Machine-learning estimates, not calculations

{"compound": "GeO2", "space_group": "P3121", "system": "B migration by the interstitial mechanism, α-quartz, charge -1", "method": "ML-predicted HSE06", "migration barrier [eV]": 2.23}